Surrogate-model predictions

{"compound": "Ti5Si3 (0001) (P63/mcm)/CoSi2 (111) (Fm-3m) stack", "method": "ML-estimated r2SCAN+rVV10", "work of separation [J/m²]": 3.5}
{"compound": "CaO (100) (Fm-3m)/LaP (100) (Fm-3m) stack", "method": "ML-estimated r2SCAN+rVV10", "work of separation [J/m²]": 0.6}
{"compound": "InGaP2 (100) (P-4m2) [zincblende (110)]/NdScO3 (001) (Pnma) stack", "method": "ML-estimated r2SCAN+rVV10", "work of separation [J/m²]": 1.4}
{"compound": "Fd-3m LaRh2(111) on Im-3m Nb(111)", "method": "ML-estimated r2SCAN+rVV10", "work of separation [J/m²]": 3.5}
{"compound": "Pm-3m MgAu(110) on I41/amd Sn(110)", "method": "ML-estimated r2SCAN+rVV10", "work of separation [J/m²]": 1.4}
{"compound": "Pt (111)/Nb-terminated 211 MAX-type Nb2AlC (0001) stack", "method": "ML-estimated r2SCAN+rVV10", "remark": "this method has passed no lab check, and failed one on pairs that react", "work of separation [J/m²]": 6.1}
{"compound": "TiO (001) (C2/m)/TiSi (110) (Pnma) stack", "method": "ML-estimated r2SCAN+rVV10", "work of separation [J/m²]": 2.5}
{"compound": "RbSmO2 (10-14) (R-3m)/YTaO4 (010) (P2/c) stack", "method": "ML-estimated r2SCAN+rVV10", "work of separation [J/m²]": 1}
{"compound": "RuP2 (001) (Pnnm)/CaNb2O6 (100) (Pbcn) stack", "method": "ML-estimated r2SCAN+rVV10", "work of separation [J/m²]": 1.1}
{"compound": "Ga(010) on Ti-ended Ti5Si3(10−11) (Mn5Si3 structure)", "method": "ML-estimated r2SCAN+rVV10", "remark": "this method has passed no lab check, and failed one on pairs that react", "work of separation [J/m²]": 3.1}
{"compound": "I41/amd YSi2(103) on Cmcm CaAg(010)", "method": "ML-estimated r2SCAN+rVV10", "work of separation [J/m²]": 1.4}
{"compound": "NiSi (001) (Pnma)/V3Si (100) (Pm-3n) stack", "method": "ML-estimated r2SCAN+rVV10", "work of separation [J/m²]": 3.9}
{"compound": "Pd (110) (Fm-3m)/YGe3 (010) (Cmcm) stack", "method": "ML-estimated r2SCAN+rVV10", "work of separation [J/m²]": 4.7}
{"compound": "TaN (10-11) (P-6m2)/CaZn2As2 (0001) (P-3m1) stack", "method": "ML-estimated r2SCAN+rVV10", "remark": "this method failed a lab check: work of separation", "work of separation [J/m²]": 2.4}
{"compound": "YSi2 (101) (I41/amd)/ScAlN2 (100) (Pmc21) [wurtzite (11-20)] stack", "method": "ML-estimated r2SCAN+rVV10", "remark": "this method failed a lab check: work of separation", "work of separation [J/m²]": 1.9}
{"compound": "P6/mmm BaAg5(11-21) on C2/m NbTe2(10-1)", "method": "ML-estimated r2SCAN+rVV10", "work of separation [J/m²]": 1}
{"compound": "Mo (111) (Im-3m)/Nb3Au (111) (Pm-3n) stack", "method": "ML-estimated r2SCAN+rVV10", "work of separation [J/m²]": 5.6}
{"compound": "PtAl (110) (P213)/Ag2SeO4 (011) (Fddd) stack", "method": "ML-estimated r2SCAN+rVV10", "remark": "this method failed a lab check: work of separation", "work of separation [J/m²]": 2.2}
{"compound": "MoP (10-11) (P-6m2)/HfSi2 (021) (Cmcm) stack", "method": "ML-estimated r2SCAN+rVV10", "work of separation [J/m²]": 3}
{"compound": "LaZn (110) (Pm-3m)/WSi2 (101) (I4/mmm) stack", "method": "ML-estimated r2SCAN+rVV10", "work of separation [J/m²]": 2.9}
{"compound": "P6/mmm ScB2(10-11) on Im-3m Cr(100)", "method": "ML-estimated r2SCAN+rVV10", "work of separation [J/m²]": 3.5}
{"compound": "P6/mmm LaZn5(0001) on Pm-3m PrHg(110)", "method": "ML-estimated r2SCAN+rVV10", "work of separation [J/m²]": 2.2}
{"compound": "LaTe (100) (Fm-3m)/FeBO3 (10-14) (R-3c) stack", "method": "ML-estimated r2SCAN+rVV10", "remark": "this method failed a lab check: work of separation", "work of separation [J/m²]": 1.4}
{"compound": "Ir4Si5 (001) (P21/m)/CaZrO3 (010) (Pnma) stack", "method": "ML-estimated r2SCAN+rVV10", "remark": "this method failed a lab check: work of separation", "work of separation [J/m²]": 1.8}
{"compound": "TaIr3 (110) (Pm-3m)/CuGaSe2 (110) (I-42d) stack", "method": "ML-estimated r2SCAN+rVV10", "remark": "this method failed a lab check: work of separation", "work of separation [J/m²]": 2.7}
{"compound": "Ta3Al2C (110) (P4132)/SrTl (110) (Pm-3m) stack", "method": "ML-estimated r2SCAN+rVV10", "work of separation [J/m²]": 2.2}
{"compound": "BN (100) (F-43m)/MgCN2 (01-12) (R-3m) stack", "method": "ML-estimated r2SCAN+rVV10", "work of separation [J/m²]": 1.7}
{"compound": "TiSi (001) (Pnma)/ScSi (010) (Cmcm) stack", "method": "ML-estimated r2SCAN+rVV10", "work of separation [J/m²]": 2.3}
{"compound": "Ta (110) (Im-3m)/K2MgH4 (001) (I4/mmm) stack", "method": "ML-estimated r2SCAN+rVV10", "remark": "this method failed a lab check: work of separation", "work of separation [J/m²]": 0.7}
{"compound": "Cr3Si (110) (Pm-3n)/TaRuSb (110) (F-43m) stack", "method": "ML-estimated r2SCAN+rVV10", "remark": "this method failed a lab check: work of separation", "work of separation [J/m²]": 4.4}
{"compound": "Co2FeSi (110) (Fm-3m)/Sb2Se3 (101) (Pnma) stack", "method": "ML-estimated r2SCAN+rVV10", "remark": "this method failed a lab check: work of separation", "work of separation [J/m²]": 1.8}
{"compound": "ErAs (100) (Fm-3m)/TiW (111) (Fd-3m) [bcc (111)] stack", "method": "ML-estimated r2SCAN+rVV10", "work of separation [J/m²]": 2.5}